Surrogate-model predictions

{"formula": "TiO₂(101) (anatase type)/Na(110) interface", "xc": "surrogate r2SCAN+rVV10", "remark": "this method failed a lab check: a work of adhesion's change between two substrates", "interfacial cleavage energy [J/m^2]": 1.1}